an ML model of a dielectric-dependent hybrid with spin–orbit coupling predicts that YGaO3/SrZrO3 on LaScO3(001) (remark: this method failed a lab check) has a valence band step from the second layer to the first layer of 0.52 eV.

ML-DFT-HSE06 predicts that a-Te$_{0.46}$Al$_{0.39}$Mg$_{0.15}$O$_{1.655}$ (remark: a learned potential made the glass) has a predicted E$_g$ including tail states of 3.89 eV.

ML-DFT-HSE06 predicts that a B$_{\mathrm{N}}$ center in WZnN$_2$ in #194 (remark: further charges may be stable) has a (-1/0) thermodynamic transition level above the valence band edge of 0.08 eV.

ML-r2SCAN+rVV10 with HSE06 band edges gives 1L-ZrNCl/Pb (110) (remark: this method failed a lab check) an n-type Schottky barrier of 0.13 eV.

ML-DFT-r2SCAN predicts that TaMn8Zn7Si16P32 in I-4 has an incompressibility of 94 GPa.

ML-r2SCAN with HSE06 band edges gives an O$_{\mathrm{i}}$ center in VO(AsO$_4$) (vanadyl arsenate) in #85 (in the growth limit that most favours this defect) (remark: further charges may be stable) a defect formation energy E^f for a mid-gap Fermi level of 2.56 eV.

ML-DFT-PBEsol predicts that PdNi$_5$ in #59 has an electron-phonon resistivity at 300 K of 2.95 μΩ-cm.

ML-DFT-r2SCAN predicts that Ta$_2$Ni on top of ZnO (000$\bar{1}$) has an interfacial energy γ of -1.81 J/m^2.

ML-DFT-r2SCAN predicts that a (102)-oriented surface of Ti$_2$CuAgS$_4$ in #121 (from the bulk band edges) has an ionization energy of 5.15 eV.

ML-DFT-r2SCAN predicts that NiMn on amorphous Al2O3 (remark: a learned potential made the glass) has an unrelaxed W$_{ad}$ of 1.52 J/m^2.

ML-r2SCAN with HSE06 band edges predicts that a Te$_{\mathrm{S}}$ center in ZnMg$_3$S$_4$ in #215 (in the growth limit that most favours this defect) (remark: further charges may be stable) has a defect formation energy E^f for a mid-gap Fermi level of 0.68 eV.

an ML model of a dielectric-dependent hybrid with spin–orbit coupling predicts that the BaTiO$_3$–LaGaO$_3$ heterointerface, pseudomorphic on La$_{0.5}$Y$_{0.5}$ScO$_3$(001) (remark: this method failed a lab check) has a valence band step from the second layer to the first layer of 0.33 eV.